Estimated by a model fitted to DFT

{"formula": "rocksalt titanium carbide", "case": "Ti-vacancy-assisted migration of Ti-site Ga", "xc": "ML-estimated r2SCAN meta-GGA", "migration barrier [eV]": 5.13}
{"formula": "4H-silicon carbide", "case": "Bi-Ni pair (Bi_Si–Ni_i)", "xc": "ML-estimated HSE06 hybrid DFT", "association energy for E_F = E_v + E_g/2 (positive = bound) [eV]": 0.23}
{"formula": "Al2O3", "sg": "R-3c", "case": "N migration by the interstitial mechanism, corundum, charge -1", "xc": "surrogate r2SCAN meta-GGA", "migration barrier [eV]": 1.68}
{"formula": "α-SnO", "sg": "P4/nmm", "case": "Al on Sn's site next to interstitial Co", "xc": "surrogate HSE06 hybrid DFT", "association energy for E_F = E_v + E_g/2 (positive = bound) [eV]": 0.96}
{"formula": "baddeleyite-type hafnium oxide", "case": "Be-S pair (Be_Hf–S_O)", "xc": "surrogate HSE06 hybrid DFT", "association energy for Be_Hf′′ + S_O^•• → (Be_Hf–S_O)^× (positive = bound) [eV]": 3.2}
{"formula": "beta-gallium oxide", "case": "S-Y pair (S_O–Y_Ga)", "xc": "ML-predicted HSE06 hybrid DFT", "remark": "shallow levels aren't counted", "(4+/2+) CTL above the VBM [eV]": 1.23}
{"formula": "HfZrO4", "sg": "Pc", "case": "K on Zr's site next to interstitial H, an ordered alloy", "xc": "surrogate HSE06 hybrid DFT", "association energy for Fermi level at the host's own trapped hole's level (positive = bound) [eV]": 0.1}
{"formula": "diamond cubic Si", "sg": "Fd-3m", "case": "interstitial Cl next to interstitial Fe", "xc": "ML-predicted HSE06 hybrid DFT", "association energy for E_F = E_v + E_g/2 (positive = bound) [eV]": 0.44}
{"formula": "beta-silicon nitride", "case": "Te-Na pair (Te_N–Na_i)", "xc": "ML-estimated HSE06 hybrid DFT", "remark": "shallow levels aren't counted", "(2+/0) CTL above the VBM [eV]": 3.62}
{"formula": "bixbyite scandium oxide", "case": "O-vacancy-assisted migration of O-site F, q = +3", "xc": "ML-predicted r2SCAN meta-GGA", "migration barrier [eV]": 1.07}
{"formula": "wurtzite ZnO", "sg": "P63mc", "case": "Si on O's site next to interstitial Li", "xc": "ML-predicted HSE06 hybrid DFT", "remark": "shallow levels aren't counted", "(3+/+) CTL above the VBM [eV]": 0.59}
{"formula": "wurtzite AlN", "sg": "P63mc", "case": "Cd on Al's site next to Mn on Al's site", "xc": "estimated HSE06 hybrid DFT", "association energy for Cd_Al′ + Mn_Al^• → (Cd_Al–Mn_Al)^× (positive = bound) [eV]": 0.77}
{"formula": "alpha-quartz silica", "case": "Be-Se pair (Be_Si–Se_O)", "xc": "ML-predicted HSE06 hybrid DFT", "remark": "shallow levels aren't counted", "(2+/+) CTL above the VBM [eV]": 1.27}
{"formula": "hexagonal gallium nitride", "case": "C-Ta pair (C_N–Ta_Ga)", "xc": "ML-HSE06 hybrid DFT", "remark": "shallow levels aren't counted", "(+/0) CTL above the VBM [eV]": 3.15}
{"formula": "monoclinic zirconia", "sg": "P2_1/c", "case": "Li-Ni pair (Li_i–Ni_i)", "xc": "ML-HSE06 hybrid DFT", "association energy for Li_i^• + Ni_i^• → (Li_i–Ni_i)^•• (positive = bound) [eV]": -0.08}
{"formula": "α-quartz germanium dioxide", "case": "migration of the C interstitial, q = -2", "xc": "ML-estimated r2SCAN meta-GGA", "migration barrier [eV]": 1.95}
{"formula": "sphalerite (zinc sulfide)", "case": "Al-N pair (Al_Zn–N_i)", "xc": "surrogate HSE06 hybrid DFT", "association energy for neutral defects (positive = bound) [eV]": 3.02}
{"formula": "rhombohedral lanthanum aluminate", "case": "migration of the S interstitial, q = 0", "xc": "ML-r2SCAN meta-GGA", "migration barrier [eV]": 1.15}
{"formula": "diamond-cubic germanium", "sg": "Fd-3m", "case": "Lu-H pair (Lu_Ge–H_i)", "xc": "ML-predicted HSE06 hybrid DFT", "association energy for neutral defects (positive = bound) [eV]": 1.59}
{"formula": "periclase (magnesium oxide)", "case": "Se-N pair (Se_O–N_i)", "xc": "ML-HSE06 hybrid DFT", "remark": "shallow levels aren't counted", "(+/0) CTL above the VBM [eV]": 2.76}
{"formula": "bixbyite indium oxide", "case": "Li-Zr pair (Li_In–Zr_In)", "xc": "ML-predicted HSE06 hybrid DFT", "association energy for Li_In′ + Zr_In^• → (Li_In–Zr_In)^× (positive = bound) [eV]": 0.68}
{"formula": "orthorhombic disilicon dinitride oxide", "case": "migration of the Fe interstitial, q = +3", "xc": "estimated r2SCAN meta-GGA", "migration barrier [eV]": 0.65}
{"formula": "zincblende zinc selenide", "case": "migration of the Ge interstitial, q = 0", "xc": "estimated r2SCAN meta-GGA", "migration barrier [eV]": 0.62}
{"formula": "2H-molybdenum disulfide", "case": "Re-Re pair (Re_Mo–Re_Mo)", "xc": "ML-estimated HSE06 hybrid DFT", "association energy for Re_Mo^× + Re_Mo^× → (Re_Mo–Re_Mo)^× (positive = bound) [eV]": 0.26}
{"formula": "CaF2", "sg": "Fm-3m", "case": "interstitial H next to interstitial vanadium (V, which isn't a vacancy)", "xc": "ML-estimated HSE06 hybrid DFT", "remark": "shallow levels aren't counted", "(2+/+) CTL above the VBM [eV]": 4.59}
{"formula": "zinc-blende GaAs", "sg": "F-43m", "case": "Se on As's site next to interstitial C", "xc": "surrogate HSE06 hybrid DFT", "association energy for Se_As^• + C_i′ → (Se_As–C_i)^× (positive = bound) [eV]": 0.66}
{"formula": "cubic diamond (carbon)", "case": "Sn-Ti pair (Sn_C–Ti_C)", "xc": "estimated HSE06 hybrid DFT", "association energy for Sn_C^× + Ti_C^× → (Sn_C–Ti_C)^× (positive = bound) [eV]": -1.03}